Machine-learning estimates, not calculations

Task: estimate the estimated r2SCAN+rVV10 result for Im3̄m W(110) grown on Fm3̄m K₂SiF₆(110) (remark: this method failed a lab check: work of separation).
Answer: work of interfacial separation 0.45 J/m2

Task: estimate the estimated r2SCAN+rVV10 result for P6₃/mmc Zr(101̄0) grown on I4/mmm NbPd₃(112).
Answer: work of interfacial separation 3.95 J/m2

Task: estimate the estimated r2SCAN+rVV10 result for Pm3̄m ScRh₃(110) grown on Im3̄m W(110).
Answer: work of interfacial separation 5.39 J/m2

Task: estimate the estimated r2SCAN+rVV10 result for Pm3̄m BaSnO₃(100) grown on Ima2 Ba₂In₂O₅(100).
Answer: work of interfacial separation 2.37 J/m2

Q: What does estimated r2SCAN+rVV10 give for P4₂/nmc ZrO₂(001) grown on P4/nmm AgLaOS(001)?
A: The work of interfacial separation is 0.73 J/m2.

Task: estimate the estimated r2SCAN+rVV10 result for P6₃/mmc CuS(0001) grown on C2/m Ni₃Sn₄(100).
Answer: work of interfacial separation 1.95 J/m2

Task: estimate the estimated r2SCAN+rVV10 result for Pm3̄m NiAl(111) grown on Fm3̄m Co(100).
Answer: work of interfacial separation 3.83 J/m2

Q: What does estimated r2SCAN+rVV10 give for P4/nmm HfSiS(001) on Fd-3m ZnAl2S4(100) (remark: this method failed a lab check: work of separation)?
A: The work of interfacial separation is 0.38 J/m2.